README: all listed values are machine-learned estimates of what the stated method would give and should not be cited as calculations or measurements. Some random noise has been added.

Method: ML-estimated HSE06; property: binding energy; structure: interstitial Ti directly beside the Si_Ge substitutional defect in Ge (remark: all defects neutral); value: 0.1 eV.
Density functional theory with ML-estimated r2SCAN puts the impurity-modified work of separation for ZrSi(210) (FeB structure) coated with Al(111), with 0.38 ML of F at the boundary (remark: not checked against measurements) at 0.84 J/m2.
For the N interstitial next to one Mg atom in place of a host Cu atom in Cu2O, the pair dissociation energy (energy needed to split the neutral pair into isolated neutral defects) at the ML-estimated HSE06 level of theory is 2.22 eV.
In ML-estimated HSE06, the association energy (energy released on pairing, with all species neutral) associated with the Li_i defect and Y at a site normally held by Si on neighbouring sites in Si3N4 (P63/m) is about 4.4 eV.
At the ML-estimated r2SCAN+rVV10 level, the relaxed film-substrate work of separation for the Ir(111)/PtCoO2(01-12) (delafossite structure) interface after the addition of F at a coverage of 0.58 ML (remark: this method has passed no lab check, and failed one on pairs that react) is 1.76 J/m².
Within the ML-estimated HSE06 approximation, the overall cluster binding energy (all species neutral, positive when more stable than the fully separated parts) for a vacancy whose nearest neighbours include one Se and one B in silicon takes the value 3.5 eV.
